Rough figures, taken from calculations and perturbed at random.

Using approximate HSE06 hybrid DFT, we find that the energy of segregation to the interface from within In₀.₅Ga₀.₅P for B substituting for Al, Ga or In at the In₀.₅Al₀.₅P/In₀.₅Ga₀.₅P(001) interface (1.55×10¹⁴ per cm²) is about 0.04 eV.
Within the approximate r2SCAN meta-GGA approximation, the unrelaxed work of separation for a-HfSiO₄ with a crystalline Al metal gate, with 4.5 interfacial O atoms per nm² (remark: a learned potential made the glass) takes the value 1.4 J/m2.
For the interface between ZrZn and 4H-SiC(0001) (remark: this method failed its lab check), approximate r2SCAN with HSE06 band edges gives the φBn as 1.4 eV.
In the case of the fluorine–oxygen complex (F_O–Oᵢ) in hexagonal La₂O₃ (P3̄m1) (remark: F_O–O_i(-1) has rearranged away from the named sites; the host may rearrange around F_O–O_i(-3)), the (−3/−1) defect level above the top of the valence band from approximate PBE0 is 5.12 eV.
Here the interfacial segregation energy (Si bulk reference) for Zn substituting for Ge or Si at the Si/Si₀.₇₅Ge₀.₂₅(001) interface (0.83×10¹⁴ per cm²) (remark: the alloy is an ordered stand-in) is given by approximate r2SCAN meta-GGA as about -0.17 eV.
Within approximate HSE06 hybrid DFT, the (−2/0) defect level below the bottom of the conduction band for the magnesium–sulfur complex (Mg_Hf–S_O) in m-HfO₂ comes to 3.33 eV.
The approximate HSE06 hybrid DFT migration barrier for 3D percolation for hafnium interstitial migration in bixbyite Y₂O₃ (q = +2) is 1.92 eV.
System: the In₀.₂₅Ga₀.₇₅As/GaAs(001) heterojunction with an interfacial H interstitial (1.56×10¹⁴ per cm²); functional: approximate HSE06 hybrid DFT; energy of segregation to the interface from within GaAs: -0.12 eV.
The predicted [1 2 1̄] migration barrier for boron interstitial migration in rhombohedral TaLiO₃ (q = +3), using approximate r2SCAN meta-GGA, is about 1.05 eV.
Approximate r2SCAN+rVV10 with HSE06 band edges conduction band discontinuity ΔEc (positive if higher in PtSSe) for PtSSe on Mo0.25W0.75Se2: -0.28 eV.
Within the approximate HSE06 hybrid DFT approximation, the pairing energy for F_O (q = +1) + F_O (q = +1) ⇌ (F_O-F_O) (q = +2) (energy released on pairing) for the fluorine–fluorine complex (F_O–F_O) in theta-Al₂O₃ takes the value -0.15 eV.
Entry for substitutional Bi on the As site at the AlAs/GaAs(001) interface (0.78×10¹⁴ per cm²): approximate r2SCAN meta-GGA energy of segregation to the interface from within GaAs = about 0.06 eV.
Result for the aluminum–yttrium complex (Al_Hf–Y_Hf) in monoclinic HfO₂ (P2₁/c) (remark: the host may rearrange around Al_Hf–Y_Hf(0)), approximate r2SCAN meta-GGA level, (−2/0) defect level above the top of the valence band: about 0.1 eV.
The approximate r2SCAN meta-GGA metastable (−1/0) defect level above the top of the valence band for copper at an interstitial site (Cuᵢ) in alpha-Al₂O₃ (remark: the host may rearrange around Cu_i(-1)) is about 6.09 eV.
Approximate HSE06 (VASP, unrelaxed) puts the electron SBH shift for Ga-doped a-Ti₀.₃₃(Si,Ge)0.67/Si₀.₅Ge₀.₅ contact sample 4 (dopant on Si site 1, plane 5, coordination: 1 Ge + 3 Si) at about 1.1 eV.
For P-doped a-Ni₀.₅₀(Si,Ge)0.50/Si₀.₅Ge₀.₅ contact sample 4 (dopant on Si site 1, plane 2, coordination: 3 Ge + 1 Si), approximate HSE06 (Ansatz, unrelaxed, k points: 2) gives the energy change on segregation from the bulk as -0.96 eV.
Q: What is the approximate r2SCAN meta-GGA highest saddle-point energy for solute jumps for F migration by the vacancy mechanism in ZrN (Fm-3m, rock-salt, on N's site, paired with a vacancy of N)? A: 1.04 eV.
With the approximate r2SCAN+rVV10 functional, the work per unit area to separate the interface into two free surfaces for Na₃OCl(110) with a Cu₂SiS₃(010) overlayer works out to 0.39 J/m2.
